Learned estimates of DFT results for possibly hypothetical materials

ML-r2SCAN with hybrid band edges predicts that amorphous Lu0.8Y0.2O1.5 on 4H-SiC (remark: a learned potential made the glass; this method failed a lab check) has a conduction band offset (Lu0.8Y0.2O1.5 relative to 4H-SiC) of -0.07 eV.
ML-r2SCAN with hybrid band edges gives amorphous Hf0.7Sr0.3O1.7 on InAs (remark: a learned potential made the glass; this method failed a lab check) a conduction band offset (Hf0.7Sr0.3O1.7 relative to InAs) of 3.46 eV.
ML-r2SCAN with hybrid band edges gives the 4H-SiC–a-Ti0.9Mg0.1O1.9 interface (remark: a learned potential made the glass; this method failed a lab check) a conduction band offset (Ti0.9Mg0.1O1.9 relative to 4H-SiC) of -0.39 eV.
ML-r2SCAN with hybrid band edges predicts that the 4H-SiC–a-Be0.8Si0.2O1.2 interface (remark: a learned potential made the glass; this method failed a lab check) has a conduction band offset (Be0.8Si0.2O1.2 relative to 4H-SiC) of 2.21 eV.
ML-r2SCAN with hybrid band edges predicts that amorphous Sc0.5Ti0.5O1.27N0.32 on SiGe (remark: a learned potential made the glass; this method failed a lab check) has a conduction band offset (Sc0.5Ti0.5O1.27N0.32 relative to SiGe) of 0.72 eV.
ML-r2SCAN with hybrid band edges gives amorphous Nb0.8Hf0.2Se2.06N0.23 on Si3Ge (remark: a learned potential made the glass; this method failed a lab check) a conduction band offset (Nb0.8Hf0.2Se2.06N0.23 relative to Si3Ge) of 0.89 eV.
ML-r2SCAN with hybrid band edges gives amorphous Si0.9Al0.1O1.95 on GaSb (remark: a learned potential made the glass; this method failed a lab check) a conduction band offset (Si0.9Al0.1O1.95 relative to GaSb) of 3.86 eV.
ML-r2SCAN with hybrid band edges predicts that the GaN–a-Al0.8Ba0.2O1.4 interface (remark: a learned potential made the glass; this method failed a lab check) has a conduction band offset (Al0.8Ba0.2O1.4 relative to GaN) of 2.39 eV.
ML-r2SCAN with hybrid band edges gives the GaN–a-Si0.9Mg0.1O1.9 interface (remark: a learned potential made the glass; this method failed a lab check) a conduction band offset (Si0.9Mg0.1O1.9 relative to GaN) of 3.89 eV.
ML-r2SCAN with hybrid band edges predicts that the GaN–a-Hf0.8Er0.2O1.9 interface (remark: a learned potential made the glass; this method failed a lab check; 4f levels left out) has a conduction band offset (Hf0.8Er0.2O1.9 relative to GaN) of 1.83 eV.
ML-r2SCAN with hybrid band edges gives the Ge7Sn–a-Si0.6Zr0.4O1.45N0.36 interface (remark: a learned potential made the glass; this method failed a lab check) a conduction band offset (Si0.6Zr0.4O1.45N0.36 relative to Ge7Sn) of 3.04 eV.
ML-r2SCAN with hybrid band edges gives amorphous B0.8Al0.2O1.5 on 4H-SiC (remark: a learned potential made the glass; this method failed a lab check) a conduction band offset (B0.8Al0.2O1.5 relative to 4H-SiC) of 2.98 eV.
ML-r2SCAN with hybrid band edges predicts that the GaN–a-Ta2S5 interface (remark: a learned potential made the glass; this method failed a lab check) has a conduction band offset (Ta2S5 relative to GaN) of 0.86 eV.
ML-r2SCAN with hybrid band edges gives the GaN–a-Al0.7Sn0.3O1.2Ta0.3 interface (remark: a learned potential made the glass; this method failed a lab check) a conduction band offset (Al0.7Sn0.3O1.2Ta0.3 relative to GaN) of 1.10 eV.
ML-r2SCAN with hybrid band edges gives amorphous Al0.7Bi0.3O1.5 on GaN (remark: a learned potential made the glass; this method failed a lab check) a conduction band offset (Al0.7Bi0.3O1.5 relative to GaN) of 1.29 eV.
ML-r2SCAN with hybrid band edges gives amorphous Y1O0.6N0.6 on 3C-SiC (remark: a learned potential made the glass; this method failed a lab check) a conduction band offset (Y1O0.6N0.6 relative to 3C-SiC) of 1.18 eV.
ML-r2SCAN with hybrid band edges gives the AlGaAs2–a-In0.7Hf0.3O1.65 interface (remark: a learned potential made the glass; this method failed a lab check) a conduction band offset (In0.7Hf0.3O1.65 relative to AlGaAs2) of -1.08 eV.
ML-r2SCAN with hybrid band edges gives the 4H-SiC–a-Ta0.6Ga0.4O2.1 interface (remark: a learned potential made the glass; this method failed a lab check) a conduction band offset (Ta0.6Ga0.4O2.1 relative to 4H-SiC) of 0.49 eV.
ML-r2SCAN with hybrid band edges gives the InAs–a-Zr0.6Sr0.4O1.5 interface (remark: a learned potential made the glass; this method failed a lab check) a conduction band offset (Zr0.6Sr0.4O1.5 relative to InAs) of 3.21 eV.
ML-r2SCAN with hybrid band edges gives amorphous Nb0.9Sc0.1O2.4 on SiGe (remark: a learned potential made the glass; this method failed a lab check) a conduction band offset (Nb0.9Sc0.1O2.4 relative to SiGe) of 0.52 eV.
ML-r2SCAN with hybrid band edges gives the 4H-SiC–a-Tm0.8Y0.2O1.5 interface (remark: a learned potential made the glass; this method failed a lab check; 4f levels left out) a conduction band offset (Tm0.8Y0.2O1.5 relative to 4H-SiC) of -0.06 eV.
ML-r2SCAN with hybrid band edges predicts that the GaN–a-Y0.5Ti0.5O0.39N0.91 interface (remark: a learned potential made the glass; this method failed a lab check) has a conduction band offset (Y0.5Ti0.5O0.39N0.91 relative to GaN) of 0.30 eV.
ML-r2SCAN with hybrid band edges predicts that the 1L WS2–a-Dy0.6U0.4O2.1 interface (remark: a learned potential made the glass; this method failed a lab check; 4f levels left out) has a conduction band offset (Dy0.6U0.4O2.1 relative to WS2) of 1.33 eV.
ML-r2SCAN with hybrid band edges gives the SiGe3–a-Al0.8Sc0.2O1.5 interface (remark: a learned potential made the glass; this method failed a lab check) a conduction band offset (Al0.8Sc0.2O1.5 relative to SiGe3) of 2.56 eV.